* Sr₂Se₂O₅ in P1̄: ML-r²SCAN+rVV10 θ_Debye 282 K
* MoPOF9 in P21/c: ML-r²SCAN+rVV10 shifted to the HSE06 gap static refractive index n(0) 1.551
* Mn₆ZnIn₂Ni₃ in C2/m: ML-r2SCAN d ln μ/d ln V of the magnetic moment μ 0.56
* AgMg (110)/BaO-terminated cubic perovskite-structured BaTiO₃ (001) interface: ML-r²SCAN+rVV10 (remark: this method failed a lab check) adhesion work (no more than twice the surface energy of the metal) 0.65 J/m2
* Sr₆ZnGa₃ in P2₁/m: ML-r2SCAN elastic constant C66 17.6 GPa
* CrCo3P2 in Pm: ML-r2SCAN plasma frequency along the direction where it is highest 1.92 eV
* ZnYGaSe4 in I-4: ML-r²SCAN+rVV10 longitudinal speed of sound 3.77 km/s
* FeAu₂F₈ in P2₁/c: ML-r²SCAN+U+rVV10 largest spin magnetic moment in an atom-centered sphere 3.95 μ_B
* KMgBr₃ in P6₃/mmc: ML-r²SCAN+rVV10 shifted to the HSE06 gap refractive-index anisotropy at 589 nm 0.0082
* Cs₃Sr₃GaAs₄ in P6₃mc: ML-r²SCAN+rVV10 and r²SCAN highest electromechanical coupling k² in the thickness-shear mode 0.8 %
* SnPO₃F in P2₁/c, N_O: ML-r²SCAN+rVV10 with HSE06 band edges (remark: further charges may be stable) (-/0) charge transition level below the CBM 3.38 eV
* CoCuSi₄ in R3̄m: ML-r2SCAN electronic DOS at the Fermi energy 0.211 per eV per atom
* In3Ni2Ga4 in C2/m: ML-r2SCAN elastic constant C66 37.3 GPa
* ScCrGe in R3m: ML-r²SCAN+rVV10 absorptive part ε2 of the interband dielectric function averaged from 800 to 2500 nm 19.1
* Ba3HfCu4Pt11Au33 in Amm2: ML-r2SCAN cohesive energy per atom with spin-orbit coupling (SOC) 4.12 eV per atom
* V4CrIrSe4S4 in Pmm2: ML-r2SCAN ρ0λ along the best axis 43.8 ×10⁻¹⁶ Ω m²